Estimates, from a fitted model

Columns: ML-estimated heat conductivity [W/m·K]; ML-estimated formation energy [eV/atom]; ML-estimated linear thermal expansion coefficient [10⁻⁶/K]
Zn<sub>0.4</sub>Mg<sub>0.6</sub>O: 6.8 -2.59 11
TlPS<sub>2</sub>: 1.1 -0.33 20
Sr<sub>5</sub>B<sub>24</sub>Mo<sub>10</sub> [Pmmn]: 18 -0.44 7.3
AgFeSb: 10 0.01 19
Ag<sub>3</sub>SrSIBr<sub>2</sub>: 0.26 -0.97 24
MgIn<sub>2</sub>C<sub>2</sub>: 9 0.30 12
K<sub>0.05</sub>Ti<sub>0.95</sub>CoSb [F-43m]: 17 -0.64 9
Fe<sub>6</sub>IrSe<sub>3</sub>CS<sub>6</sub>: 2.5 -0.40 12
NaI0.2Cl0.8: 2.3 -1.98 41
LiN<sub>15</sub>: 2.1 0.39 38
MgK<sub>2</sub>GeSe<sub>4</sub>: 1.0 -1.12 28
LiPSe<sub>2</sub>: 2.0 -0.63 24
Ga<sub>2</sub>Ag [P2<sub>1</sub>/c]: 57 -0.05 20
Ca<sub>4</sub>Nd<sub>0.2</sub>La<sub>0.8</sub>Fe<sub>3</sub>O<sub>10</sub> [Cm]: 3.3 -2.74 10
GaAlTe<sub>3</sub>: 1.4 -0.60 11
Ta<sub>2</sub>Te<sub>11</sub>Tl<sub>4</sub>: 0.9 -0.29 19
TaYS<sub>4</sub>: 1.7 -1.59 10
Gd<sub>2.99</sub>Pb<sub>0.01</sub>Fe<sub>5</sub>O<sub>12</sub>: 4.6 -2.55 8
Cu<sub>3</sub>GaSe<sub>4</sub> [I-42m]: 9 -0.38 9
NbTe5: 12 -0.28 15
Ge2Ru: 6.1 -0.27 10
Al<sub>2</sub>Sr<sub>4</sub>N<sub>4</sub>O: 1.8 -1.56 11
SeTe<sub>2</sub>: 1.5 -0.03 26
TiCoSb<sub>0.75</sub>Bi<sub>0.25</sub>: 15 -0.60 9
SnCdSb<sub>2</sub> [I-42d]: 3.5 -0.05 5.7
Ca<sub>0.71</sub>Mg<sub>0.29</sub>CO<sub>3</sub>: 2.9 -2.45 15
Sr<sub>0.4</sub>Cd<sub>0.6</sub>F<sub>2</sub>: 2.0 -3.12 18
Cu<sub>3</sub>NbS<sub>3.68</sub>Se<sub>0.32</sub>: 3.1 -0.70 11
KFeS1.8Te0.2 [C2/c]: 2.3 -0.97 21
Y<sub>21</sub>K<sub>6</sub>S<sub>34</sub>Cl: 2.0 -2.30 13
NbCePO: 4.0 -2.22 11
HgSnAs<sub>2</sub>: 2.9 -0.03 5.1